Surrogate-model predictions for real and hypothetical materials (not calculations):

Compound	Symmetry	Theory	C66 [GPa]
U6GaSn	P4/mmm	ML-r2SCAN	64
Mo₂Nb₃Al₂	C2/m	ML-r2SCAN	83
P₂₈H₁₈Eu₂Cl₄Ca₁₆S₂	P1̄	ML-r²SCAN+rVV10	22
NaDyMo2O8	Pbcn	ML-r2SCAN	23
Y₄PbPSe₂	P4₂/mmc	ML-r2SCAN	48
ZnPdAgSb₂	Pm	ML-r2SCAN	22
BaLaPdGa₂	Imm2	ML-r2SCAN	21
Zr7Ta10In7GaN34	P-1	ML-r2SCAN	94
TiHgGa₂	P4/mmm	ML-r2SCAN	51
Hf2AuGa	P4/mmm	ML-r2SCAN	53
Pd₃(AsO₄)₂(O₂)₄	C2/m	ML-r²SCAN+U	29
NdVS3	Pnma	ML-r2SCAN	60
W2Te3As	Pm	ML-r²SCAN+rVV10	48
C10H11CrNO2	P21/m	ML-r²SCAN+rVV10	5
SrC₂	C2/c	ML-r2SCAN	19
Hf4Ti2CrGa	P4/mmm	ML-r2SCAN	51
KZr2InB	P4/mmm	ML-r2SCAN	35
Na3Li9As2P4N2	P-1	ML-r²SCAN+rVV10	26
La2MgAu3Al4	P-4m2	ML-r2SCAN	37
CdFeP₄O₁₂	C2/c	ML-r²SCAN+U	29
W2FeNi9	P4/mmm	ML-r2SCAN	143
Ca8Y9ZnNi8Ir3	P4/mmm	ML-r2SCAN	29
VCr3InNi9Mo2	I-4	ML-r2SCAN	104
HfIr₄Zn₂Sn	P4/mmm	ML-r2SCAN	95